Estimated by a model fitted to DFT

With ML-hybrid DFT (HSE06), we obtain for the (Si_Hf + Ni_i) complex in HfSiO4 (space group I41/amd, tetragonal) a binding energy (positive = bound) for Si_Hf[2-] + Ni_i[-] -> (Si_Hf–Ni_i)[3-] of 1.31 eV.